Surrogate-model predictions

Formula, Theory, W_sep [J/m^2]
Pm-3m PrB6(111) on Immm V3B4(001), ML-r2SCAN+rVV10, 3.28
Pm-3m CoGa(110) on P63/mmc PtSb(10-11), ML-r2SCAN+rVV10, 2.27